Estimates for ideal, clean interfaces

With surrogate r2SCAN+rVV10, we obtain for Fm-3m La(111) on Fm-3m Au(111) a work of separation of 3.01 J/m².
Calculations on Sb(0001)/Ta-terminated TaN(10−11) (tungsten carbide structure) with surrogate r2SCAN+rVV10 (remark: this method has passed no lab check, and failed one on pairs that react) yield a work of separation of 2.56 J/m².
With surrogate r2SCAN+rVV10, we obtain for Sc(0001) on B-ended W2B(001) (CuAl2 structure) (remark: this method has passed no lab check, and failed one on pairs that react) a work of separation of 4.21 J/m².
With surrogate r2SCAN+rVV10, we obtain for the tetragonal Y2BiO2(101)/orthorhombic ScGe(010) interface a work of separation of 1.51 J/m².
With surrogate r2SCAN+rVV10, we obtain for the face-centered cubic Au(100)/trigonal Rb2PtC2(11-20) interface (remark: this method failed a lab check: work of separation) a work of separation of 1.16 J/m².
Calculations on the trigonal Ti3O(10-10)/B2 TmTl(111) interface with surrogate r2SCAN+rVV10 yield a work of separation of 2.71 J/m².
With surrogate r2SCAN+rVV10, we obtain for the cubic CoSi2(110)/hexagonal TaB2(10-12) interface a work of separation of 3.55 J/m².
Calculations on R-3c LaCuO3(11-20) on P6/mmm TaB2(10-11) with surrogate r2SCAN+rVV10 yield a work of separation of 3.14 J/m².
Calculations on the CsCl-type YAg(110)/orthorhombic BaI2(100) interface with surrogate r2SCAN+rVV10 (remark: this method failed a lab check: work of separation) yield a work of separation of 0.69 J/m².
With surrogate r2SCAN+rVV10, we obtain for the tetragonal SrNb4O6(001)/rhombohedral KDyS2(0001) interface (remark: this method failed a lab check: work of separation) a work of separation of 0.48 J/m².
Calculations on the hexagonal TaB2(10-11)/rhombohedral GeSb2Te4(0001) interface with surrogate r2SCAN+rVV10 (remark: this method failed a lab check: work of separation) yield a work of separation of 0.75 J/m².
With surrogate r2SCAN+rVV10, we obtain for the cubic TaN(100)/cubic Co2MnSi(110) interface a work of separation of 3.07 J/m².
With surrogate r2SCAN+rVV10, we obtain for the CsCl-type VTc(110)/cubic antiperovskite Na3OCl(110) interface (remark: this method failed a lab check: work of separation) a work of separation of 0.49 J/m².
With surrogate r2SCAN+rVV10, we obtain for the AlB2-type YbSi2(11-20)/cubic NiAl(110) interface a work of separation of 2.17 J/m².
Calculations on the tetragonal YPO4(100)/trigonal CaZn2As2(0001) interface with surrogate r2SCAN+rVV10 yield a work of separation of 0.6 J/m².
Calculations on the hexagonal Tm(10-10)/tetragonal BaHI(001) interface with surrogate r2SCAN+rVV10 (remark: this method failed a lab check: work of separation) yield a work of separation of 0.61 J/m².
With surrogate r2SCAN+rVV10, we obtain for the pyrite-type PdAs2(100)/rhombohedral ZnTiO3(0001) interface (remark: this method failed a lab check: work of separation) a work of separation of 0.68 J/m².
With surrogate r2SCAN+rVV10, we obtain for the cubic RhSi(100)/hexagonal SrPd5(0001) interface a work of separation of 3.43 J/m².
Calculations on P63/mmc MnSb(10-11) on P-3m1 HfTe2(0001) with surrogate r2SCAN+rVV10 yield a work of separation of 0.7 J/m².
Calculations on the tetragonal TiAl(101)/hexagonal Co(10-10) interface with surrogate r2SCAN+rVV10 yield a work of separation of 4.58 J/m².
With surrogate r2SCAN+rVV10, we obtain for the MgCu2-type YPt2(110)/tetragonal Hf3Si2(100) interface a work of separation of 3.85 J/m².
With surrogate r2SCAN+rVV10, we obtain for the hexagonal Pt2Si3(0001)/B2 LiTl(100) interface a work of separation of 2.05 J/m².
With surrogate r2SCAN+rVV10, we obtain for the C11b TaNi2(001)/monoclinic As2S3(010) interface (remark: this method failed a lab check: work of separation) a work of separation of 2.35 J/m².
With surrogate r2SCAN+rVV10, we obtain for the rhombohedral Pt3Te4(0001)/tetragonal PtS(101) interface (remark: this method failed a lab check: work of separation) a work of separation of 0.73 J/m².
With surrogate r2SCAN+rVV10, we obtain for the cubic CaO(100)/hexagonal InN(10-10) interface a work of separation of 1.07 J/m².
With surrogate r2SCAN+rVV10, we obtain for Fm-3m Ir(111) on Fm-3m DyH2(111) a work of separation of 3.73 J/m².
With surrogate r2SCAN+rVV10, we obtain for the cubic YPd3(100)/tetragonal BaHI(001) interface (remark: this method failed a lab check: work of separation) a work of separation of 0.88 J/m².
With surrogate r2SCAN+rVV10, we obtain for the tetragonal FePt(001)/cubic HfRu(110) interface a work of separation of 4.87 J/m².
With surrogate r2SCAN+rVV10, we obtain for P63/mmc Pm(0001) on I-42d AgAlTe2(110) (remark: this method failed a lab check: work of separation) a work of separation of 1.65 J/m².
With surrogate r2SCAN+rVV10, we obtain for P-6m2 LiPd(10-11) on Fm-3m Ni(110) a work of separation of 3.16 J/m².
With surrogate r2SCAN+rVV10, we obtain for the antifluorite Rh2P(110)/β-Co(111) interface a work of separation of 3.43 J/m².
Calculations on the monoclinic VS4(11-1)/trigonal TiS2(0001) interface with surrogate r2SCAN+rVV10 yield a work of separation of 0.31 J/m².